Estimated by a model fitted to DFT

compound & space group & case & method & remark & result \\
\hline
CuAu-I ordered InGaAs2 & - & O atom occupying an As site next to Ti in place of one In atom, an ordered alloy & ML-estimated HSE06 & shallow levels aren't counted & distance of the +2/0 level below the conduction band 0.17 eV \\
β-Si3N4 & P63/m & C_N-Ca_Si complex & ML-predicted HSE06 & shallow levels aren't counted & transition level below conduction band (-1/-2) 2.69 eV \\
zincite (ZnO) & - & complex of a selenium atom occupying an oxygen site and a Sn_Zn substitution & surrogate HSE06 & shallow levels aren't counted & transition level for +1/0 relative to the VBM 2.51 eV \\
4H-SiC & P63mc & complex of a vacancy left by a missing Si atom and Ag on the Si sublattice at nearest-neighbour separation & ML-HSE06 & - & binding energy in the neutral charge state 1.58 eV \\
cubic Y2O3 & Ia-3 & first-neighbour pair formed by Ba substituting for Y and N on the O sublattice & ML-predicted HSE06 & - & association energy for Ba_Y(-1) + N_O(0) → Ba_Y–N_O(-1) 0.16 eV \\
bulk 2H-WS2 & - & extra F atom between lattice sites next to the Si_W substitutional defect & estimated HSE06 & shallow levels aren't counted & -1/-2 level relative to the VBM 0.96 eV \\
zinc-blende GaAs & - & one P atom in place of a host Ga atom next to Mg on the Ga sublattice & estimated HSE06 & - & binding energy of the neutral pair 1.31 eV \\
diamond cubic Si & - & Te_Si-Na_i pair & ML-HSE06 & shallow levels aren't counted & transition level below conduction band (+3/+2) 0.91 eV \\
crystalline InGaZnO4, with Ga and Zn ordered in rows & - & nearest-neighbor pair of an O interstitial and substitutional Ti on the Zn sublattice & ML-estimated HSE06 & shallow levels aren't counted & ε(+2/0) referenced to the valence band edge 1.75 eV \\
zinc-blende BAs & - & S on As's site next to Si on As's site & surrogate HSE06 & - & binding energy of the 0 complex 0.47 eV \\
zinc-blende CdTe & - & vanadium diffusing interstitially, net charge 0 & ML-estimated r²SCAN & - & migration barrier 0.77 eV \\
HfZrO4 & Pc & Al_Zr-Li_i complex, an ordered alloy & estimated HSE06 & shallow levels aren't counted & 0/-1 thermodynamic level (from VBM) 5.52 eV \\
zinc-blende ZnTe & - & Mn atom at an interstitial site in the +1 charge state & ML-estimated HSE06 & - & hopping barrier for long-range diffusion 0.47 eV \\
monoclinic ZrO2 & - & nearest-neighbour pair of the Cl_O substitutional defect and the Ni_Zr substitutional defect & estimated HSE06 & shallow levels aren't counted & +3/+1 ionization level above the VBM 0.59 eV \\
rhombohedral LaAlO3 & R-3c & substitutional Sr on the La site and substitutional Na on the La site side by side & ML-predicted HSE06 & shallow levels aren't counted & +1/0 transition level relative to the CBM (downward) 5.23 eV \\
ZnSe & F-43m & Ti migration by the vacancy mechanism, zinc-blende, on Zn's site, paired with a vacancy of Zn, charge -2 & estimated r2SCAN & - & migration barrier 1.55 eV \\
cubic Sc2O3 & - & complex of Be in place of one Sc atom and S substituting for O & ML-predicted HSE06 & shallow levels aren't counted & position of the +5/+3 level above the VBM 0.65 eV \\
monoclinic HfO2 & - & N substituting for O directly beside a vacant O site & ML-predicted HSE06 & shallow levels aren't counted & ε(+7/+6) above the valence band maximum 0.21 eV \\
wurtzite AlN & - & single N vacancy paired with the Ni_Al substitutional defect at nearest-neighbour distance & ML-HSE06 & - & binding energy when E_F lies at the conduction band's bottom 1.23 eV \\
θ-Al2O3 & C2/m & Si on Al's site next to Si on O's site & estimated HSE06 & - & binding energy (positive if they attract) (Si_Al(+1) + Si_O(-1) → Si_Al–Si_O(0)) 1.61 eV \\
anatase TiO2 & I41/amd & Ga at a Ti site next to Hf substituting for Ti & surrogate HSE06 & - & stabilization energy of the pair in Ga_Ti(+1) + Hf_Ti(0) → Ga_Ti–Hf_Ti(+1) 0.1 eV \\
tetragonal SrTiO3 & - & one Si atom in place of a host Ti atom with a single Ti vacancy as its nearest neighbour & surrogate HSE06 & - & energy gain upon Si_Ti(0) + v_Ti(0) → Si_Ti–v_Ti(0) 0.22 eV \\
BeO & P63mc & -1 state of substitutional Br on the O sublattice diffusing with a O vacancy, wurtzite & ML-estimated r2SCAN & - & migration barrier 5.54 eV \\
α-quartz SiO2 & - & Cu at an interstitial site immediately neighbouring substitutional Ga on the O site & surrogate HSE06 & - & reaction energy gain for Ga_O(+2) + Cu_i(+1) → Ga_O–Cu_i(+3) -0.52 eV \\
zinc-blende GaSb & - & Ca on Ga's site next to Ga on Sb's site & ML-predicted HSE06 & - & binding energy associated with Ca_Ga(-1) + Ga_Sb(0) + h⁺ → Ca_Ga–Ga_Sb(0) 0.52 eV \\
bixbyite In2O3 & Ia-3 & substitutional Zn on the In site next to substitutional Li on the In site & surrogate HSE06 & - & neutral binding energy 1.39 eV \\
C & Fd-3m & Au_C-H_i pair & ML-HSE06 & - & pair binding energy (Au_C(0) + H_i(+1) → Au_C–H_i(+1)) 2.4 eV \\
zinc-blende InP & - & interstitially diffusing Al [+3] & ML-estimated r2SCAN & - & migration barrier 1.41 eV \\
Y3Al5O12 & - & Hf(i) with charge +2, garnet & ML-r2SCAN & - & migration enthalpy 1.48 eV \\
rock-salt MgO & - & Sc on Mg's site next to Y on Mg's site & ML-estimated HSE06 & - & binding energy, neutral complex from neutral partners 0.6 eV \\
CaF2 & Fm-3m & Sn migration by the vacancy mechanism, fluorite-type, on Ca's site, paired with a vacancy of Ca, charge -2 & ML-HSE06 & - & activation energy for migration 2.01 eV \\
wurtzite GaN & - & complex of Fe substituting for Ga and one Y atom in place of a host Ga atom at nearest-neighbour separation & ML-estimated HSE06 & shallow levels aren't counted & transition level for +1/0 relative to the VBM 0.06 eV \\